Machine-learning estimates.

Task: estimate the ML-r²SCAN+rVV10 and r²SCAN result for Bi4O3Se3 [P1].
Answer: electron-polaron binding energy E<sub>b</sub> 34 meV

Task: estimate the ML-r²SCAN + spin-orbit coupling result for orthorhombic ordered VSe<sub>0.9375</sub>S<sub>0.0625</sub> [Fmm2].
Answer: coefficient α of the SOC-induced valence-band spin splitting 0.0772 eV Å

Q: What does ML-DFT-r2SCAN give for monoclinic FrSm<sub>2</sub>V<sub>2</sub>SO<sub>12</sub> [C2]?
A: The elastic modulus is 67 GPa.

Q: What does ML-DFT-r2SCAN give for rhombohedral CaTa<sub>2</sub>N<sub>2</sub> [R-3m]?
A: The N(E<sub>F</sub>) is 0.188 per eV per atom.